Surrogate-model predictions

Within surrogate HSE06, a complex of Hf occupying one Y site and La substituting for Y at nearest-neighbour separation in bixbyite Y2O3 is found to have a binding energy (positive if they attract) (Fermi level at mid-gap) of 0.1 eV.

Ga on Si's site next to interstitial H in beta-Si3N4 was studied in estimated HSE06, where its reaction energy gain for Ga_Si(-1) + H_i(-1) → Ga_Si–H_i(-2) equals -0.46 eV.

Within ML-estimated HSE06, the C_Ga-K_i pair in wurtzite GaN is found to have a complex binding energy with E_F at mid-gap of 0.29 eV.

Within estimated HSE06, P hopping via vacancies in GaAs (F-43m) (zinc-blende, on As's site, paired with a vacancy of As, charge -3) is found to have a migration barrier of 2.57 eV.